# Surrogate-model predictions for materials that may not exist

According to ML-r2SCAN with hybrid band edges, a-Sr0.6Si0.4O1.4 in contact with InGaAs2 (remark: a learned potential made the glass; this method failed a lab check) has an electron injection barrier of 3.03 eV.
According to ML-r2SCAN with hybrid band edges, amorphous Hf0.8Ba0.2O1.31N0.33 on Si (remark: a learned potential made the glass; this method failed a lab check) has an electron injection barrier of 1.37 eV.
According to ML-r2SCAN with hybrid band edges, amorphous Zn0.9Mg0.1O1 on 4H-SiC (remark: a learned potential made the glass; this method failed a lab check) has an electron injection barrier of -1.78 eV.
According to ML-r2SCAN with hybrid band edges, amorphous B0.8Al0.2O1.5 on 4H-SiC (remark: a learned potential made the glass; this method failed a lab check) has an electron injection barrier of 2.98 eV.